Machine-learning estimates for known or invented materials (not calculations)

ordered NaMg₀.₅Zn₀.₅As₀.₄P₀.₆ (R3)
functional: ML-r2SCAN meta-GGA
electron Fröhlich coupling constant: 0.63